Estimates, from a fitted model

For each compound: ML-estimated formation enthalpy [eV per atom]; ML-estimated mean atomic volume [Å³]; ML-estimated θ_D [K]
Li5AlV2F18: -3.1 11.31 410
Mo5O9: -2.0 10.96 580
CoF4: -1.6 12.53 270
Cu3Se2Au (No. 214): -0.17 17.54 190
Nb8Ga6Fe7: -0.28 14.61 400
Pr7Ag2Ge4 (No. 14): -0.76 26.6 220
Co(BrO3)3: -0.18 14.96 250
Nb2SnO7: -2.5 12.41 480
ScBr: -1.5 25.0 250
MgSeS4: -0.57 23.1 260
NiS0.2086Sb0.8344: -0.34 16.53 290
TbB5.92Sb0.08: -0.45 9.97 630
Se9Pd3Pb2Sn: -0.37 24.4 170
Te2F: -0.8 24.9 180
PrB2 (No. 74): -0.56 13.34 530
Li5Al4: -0.19 16.46 530
In2Co3O2F11: -2.3 12.47 340
Ti3Al2Mn3O12: -3.0 10.56 630
YCo2Ge: -0.56 15.55 380
Rb2PdBr4: -1.4 37.0 130
NaH3SeO5: -1.2 11.57 320
Ba2La2O2: -2.1 32.1 180
B6W: -0.20 7.73 850
MgO4Se: -1.7 12.03 480